Estimates, from a fitted model

Table. ML-estimated band gap [eV].
SnAg2LaBr9 | 2.76
Na3SrMnN3 | 0.92
Bi1.99Ca0.01Se3 | 0.32
CdK4Sb2Cl12 | 3.16
Gd4FeSbS9 | 1.35
Rb0.9Cs0.1I | 5.76
tetragonal WMgSrBaO6 (I4/m, no. 87) | 3.54
Ag2EuTe2 | 1.25
HgKP | 0.47
CsPrO2 | 3.97
Ga4Al3EuO12 | 3.59
La0.06Y0.94N | 1.71
Ba2Mg2As2S | 1.40
NaLiCB3HO8 | 6.48
La3IO8 | 3.55
GaC0.2N0.8 | 3.02